{"compound": "BiPb on top of zirconia", "method": "ML-r2SCAN", "remark": "a learned potential made the glass", "unrelaxed interfacial separation energy per unit area [J m⁻²]": 0.21}
{"compound": "SmLu2B9O18", "space_group": "Fddd", "method": "ML-r2SCAN", "bulk modulus B [GPa]": 155}
{"compound": "amorphous Sb49Ta44Ti7 oxide", "method": "an ML model of a learned potential", "mass density [g cm⁻³]": 5.36}
{"compound": "(0001) ThRhAl surface", "space_group": "P-62m", "method": "ML-r2SCAN", "work function [eV]": 3.28}
{"compound": "Nb4Mo3Mn", "space_group": "P4/mmm", "method": "ML-r2SCAN", "bulk modulus B [GPa]": 191}
{"compound": "Ta5Pt6Bi", "space_group": "R3", "method": "ML-r2SCAN", "E_form [eV/atom]": -0.52}
{"compound": "(01-12) Ca₃In₄O₉ surface", "space_group": "R32", "method": "ML-r2SCAN", "valence band maximum below the vacuum level [eV]": 5.19}
{"compound": "P-3m1 thulium oxysulfide (0001)/Fd-3m silicon (100)", "method": "ML-r2SCAN+rVV10", "remark": "this method failed a lab check", "work of interfacial separation [J m⁻²]": 1.04}
{"compound": "Na₄Hf₂HgPbBr₁₄", "space_group": "Pnma", "method": "ML-r2SCAN+rVV10", "effective hole mass [m_0]": 4.8}
{"compound": "YNi₂As₆P₆Pt₂", "space_group": "Im-3", "method": "ML-r2SCAN", "intraband plasma frequency [eV]": 2.37}
{"compound": "amorphous SiO₂/HfO₂ with a mixed-oxide dipole layer (75% V, 25% U)", "method": "ML-r2SCAN", "remark": "a learned potential made the glass; this method failed a lab check; the HfO2 is largely crystalline", "threshold voltage shift [V]": -0.241}
{"compound": "FrKIn₂Br₄", "space_group": "P2/m", "method": "ML-r2SCAN+rVV10", "E_form [eV/atom]": -1.32}
{"compound": "cadmium sulfide (000-1) contacted by Nb₆C₅", "method": "ML-r2SCAN", "interfacial energy [J m⁻²]": 0.14}
{"compound": "Ta₆H₁₆C₁₉N₆O₃₃", "space_group": "Pbam", "method": "ML-r2SCAN and r2SCAN+rVV10", "static dielectric constant": 6.17}
{"compound": "AlGaSb₂ (110) contacted by ScCu₂Ga", "method": "ML-r2SCAN with HSE06 band edges", "remark": "this method failed a lab check", "φBn [eV]": 0.25}
{"compound": "ordered SrTe₀.₅S₀.₅", "space_group": "P4/mmm", "method": "ML-r2SCAN+rVV10", "rigidity modulus [GPa]": 27.7}